Machine-learning estimates, not calculations

| Formula | Symmetry | Case | Theory | Result |
|---|---|---|---|---|
| monoclinic HfO2 | P21/c | As on Hf's site next to interstitial C | ML-HSE06 | pairing energy (positive if bound) for E_F = E_v + E_g/2 1.81 eV |
| monoclinic zirconia | - | Zn_Zr–H_i center | surrogate HSE06 | pairing energy (positive if bound) for Zn_Zr⁰ + H_i¹⁺ → (Zn_Zr–H_i)¹⁺ 0.66 eV |
| zinc-blende boron nitride | - | C_B–Fe_B center | surrogate HSE06 | pairing energy (positive if bound) for neutral pair from neutral constituents 2.54 eV |
| alpha-quartz silica | #154 | Lu_Si–N_O center | estimated HSE06 | pairing energy (positive if bound) for Lu_Si⁰ + N_O¹⁺ → (Lu_Si–N_O)¹⁺ 2.18 eV |
| β-Ga2O3 | C2/m | Ta on Ga's site next to interstitial Li | ML-estimated HSE06 | pairing energy (positive if bound) for n-type limit, E_F = E_c 0.12 eV |
| gallium nitride | - | Cu_Ga–Mn_Ga center | ML-HSE06 | pairing energy (positive if bound) for E_F = E_v + E_g/2 0.53 eV |
| aluminum nitride | - | O_N–Y_Al center | ML-predicted HSE06 | pairing energy (positive if bound) for O_N¹⁺ + Y_Al⁰ → (O_N–Y_Al)¹⁺ 0.54 eV |
| gallium arsenide | - | F_As–Ni_i center | surrogate HSE06 | pairing energy (positive if bound) for F_As⁰ + Ni_i⁰ → (F_As–Ni_i)⁰ 0.79 eV |
| 3C-SiC | F-43m | Bi on Si's site next to interstitial Cl | ML-predicted HSE06 | pairing energy (positive if bound) for neutral pair from neutral constituents 1.07 eV |
| zinc-blende Si0.5Ge0.5 | #216 | Ru_Ge–V_Si center, an ordered alloy | estimated HSE06 | pairing energy (positive if bound) for neutral pair from neutral constituents 2.5 eV |
| silicon | - | defect pair of O in an interstitial position and vanadium in an interstitial position | estimated HSE06 | pairing energy (positive if bound) for O_i⁰ + vanadium_i⁰ → (O_i–vanadium_i)⁰ 0.66 eV |
| HfZrO4 | Pc | Ca on Hf's site next to P on O's site, an ordered alloy | estimated HSE06 | pairing energy (positive if bound) for Ca_Hf²⁻ + P_O⁷⁺ → (Ca_Hf–P_O)⁵⁺ 3.04 eV |
| α-alumina | #167 | Br_O–P_O center | estimated HSE06 | pairing energy (positive if bound) for Br_O¹⁺ + P_O¹⁻ → (Br_O–P_O)⁰ 0.92 eV |
| indium phosphide | - | La_In–Mn_i center | ML-HSE06 | pairing energy (positive if bound) for La_In⁰ + Mn_i⁰ → (La_In–Mn_i)⁰ 0.15 eV |
| cubic diamond (carbon) | - | Te_C–H_i center | ML-estimated HSE06 | pairing energy (positive if bound) for Te_C⁰ + H_i⁰ → (Te_C–H_i)⁰ 1.81 eV |